Estimated by a model fitted to DFT

Q: What does ML-predicted HSE give for a complex of an O self-interstitial and Na replacing Hf (O_i–Na_Hf) in monoclinic hafnium dioxide (P21/c) (remark: shallow levels aren't counted)?
A: The trap level Et − Ev (0/-1) is 1.19 eV.

Task: estimate the ML-predicted HSE result for a complex of Ge replacing Al and Fe replacing Al (Ge_Al–Fe_Al) in alpha-aluminium oxide (remark: shallow levels aren't counted).
Answer: trap level Et − Ev (0/-2) 6.02 eV

Task: estimate the ML-estimated HSE result for a complex of Sn replacing Ga and Sb replacing Ga (Sn_Ga–Sb_Ga) in wurtzite gallium mononitride (P63mc) (remark: shallow levels aren't counted).
Answer: trap level Et − Ev (+3/+2) 2.84 eV

Task: estimate the estimated HSE result for Cl on O's site next to Mn on Zr's site in monoclinic ZrO2 (P21/c) (remark: shallow levels aren't counted).
Answer: trap level Et − Ev (-1/-2) 4.85 eV

Task: estimate the ML-predicted HSE result for Ca on C's site next to interstitial Mn in 4H-SiC (P63mc) (remark: shallow levels aren't counted).
Answer: trap level Et − Ev (+1/0) 1.53 eV

Task: estimate the ML-HSE result for C on O's site next to interstitial Li in alpha-quartz SiO2 (P3221) (remark: shallow levels aren't counted).
Answer: trap level Et − Ev (+2/+1) 1.26 eV